Estimated by a model fitted to DFT

At the ML-estimated r²SCAN+rVV10 level, Zr3O(10-11) (R-3c) on a Mo2C(010) (Pbcn) substrate shows a work per unit area to separate the interface into two free surfaces of 4.5 J m-2.

At the ML-estimated r²SCAN+rVV10 level, TiNiSn(110) (F-43m) on a CdSnAs2(100) (I-42d) substrate shows a work per unit area to separate the interface into two free surfaces of 1.9 J m-2.

At the ML-estimated r²SCAN+rVV10 level, TiB2(0001) (P6/mmm) on a NdZn(111) (Pm-3m) substrate shows a work per unit area to separate the interface into two free surfaces of 4.4 J m-2.

According to ML-estimated r²SCAN+rVV10, Au(110) (Fm-3m) on a PrBr3(10-10) (P6_3/m) substrate (remark: this method failed a lab check: work of separation) has a work per unit area to separate the interface into two free surfaces of 0.4 J m-2.

At the ML-estimated r²SCAN+rVV10 level, NbGe2(10-10) (P6_222) on an AgScO2(01-12) (R-3m) substrate (remark: this method failed a lab check: work of separation) shows a work per unit area to separate the interface into two free surfaces of 1.8 J m-2.

At the ML-estimated r²SCAN+rVV10 level, RuB2(001) (Pmmn) on a Co(0001) (P6_3/mmc) substrate shows a work per unit area to separate the interface into two free surfaces of 3 J m-2.

At the ML-estimated r²SCAN+rVV10 level, ZnS(110) (F-43m) on a NaMgF3(001) (Pnma) substrate shows a work per unit area to separate the interface into two free surfaces of 0.7 J m-2.

According to ML-estimated r²SCAN+rVV10, I-42m Cu2HgSiTe4(001) on R-3m KLaS2(10-14) has a work per unit area to separate the interface into two free surfaces of 0.6 J m-2.